PdAgAsO6 in P-31c by ML-r²SCAN → estimated band gap 0.13 eV
Rb2U2ZrS6 (rubidium uranium zirconium sulfide) in C2/m by ML-r²SCAN+rVV10 → estimated band gap 0.00 eV
NiRh2F9 (nickel rhodium fluoride) in P321 by ML-r²SCAN → estimated band gap 0.00 eV
Ti3Se8S4 in R-3m by ML-r²SCAN → estimated band gap 0.00 eV